Estimated by a model fitted to DFT

## hexagonal GaN, Fe on Ga's site next to interstitial Ga
ML-estimated HSE06 results
pair binding energy for a Fermi level at the conduction band's bottom: 1.95 eV

## MgO (space group Fm-3m), Cu_i-Cu_i pair
estimated HSE06 results
binding energy of the -2 complex: 0.42 eV

## wurtzite AlN (space group P63mc), aluminum atom at an interstitial site next to a nitrogen interstitial
surrogate HSE06 results
binding energy (positive if they attract) (Al_i(+1) + N_i(-1) → Al_i–N_i(0)): 3.56 eV

## wurtzite beryllium monoxide, defect pair of the vanadium interstitial and silver substituting for beryllium
ML-predicted DFT-HSE06 results
E_bind (> 0 is attractive) for Fermi level in the middle of the gap: 2.05 eV